{"formula": "As4Sr3", "sg": "Fdd2", "xc": "ML-r²SCAN+rVV10 and r²SCAN", "hole polaron mass [m_e]": 1.24}
{"formula": "BeCd2HgS4", "sg": "I-42m", "xc": "ML-r²SCAN+rVV10 and r²SCAN", "hole polaron mass [m_e]": 0.93}
{"formula": "AgLaSe4Sr2", "sg": "P2/m", "xc": "ML-r²SCAN+rVV10 and r²SCAN", "hole polaron mass [m_e]": 1.24}
{"formula": "BiClS", "sg": "Pnma", "xc": "ML-r²SCAN+rVV10 and r²SCAN", "hole polaron mass [m_e]": 1.81}
{"formula": "As2Sr4Te", "sg": "I-42d", "xc": "ML-r²SCAN", "hole polaron mass [m_e]": 0.78}
{"formula": "Al27AsP26", "sg": "F-43m", "xc": "ML-r²SCAN+rVV10 and r²SCAN", "hole polaron mass [m_e]": 0.92}
{"formula": "Nd2O5Zn2", "sg": "I4/mcm", "xc": "ML-r²SCAN", "hole polaron mass [m_e]": 2.30}
{"formula": "AgBiP4S4Se12Zr3", "sg": "P-1", "xc": "ML-r²SCAN", "hole polaron mass [m_e]": 2.58}
{"formula": "Fr2H6Ni", "sg": "Fm-3m", "xc": "ML-r²SCAN", "hole polaron mass [m_e]": 12.6}
{"formula": "BiFO4S", "sg": "C2/m", "xc": "ML-r²SCAN", "hole polaron mass [m_e]": 6.6}
{"formula": "Ba2HgS5Zr", "sg": "Cmc21", "xc": "ML-r²SCAN", "hole polaron mass [m_e]": 1.63}
{"formula": "Cu2In2S6Sn", "sg": "Cc", "xc": "ML-r²SCAN", "hole polaron mass [m_e]": 1.09}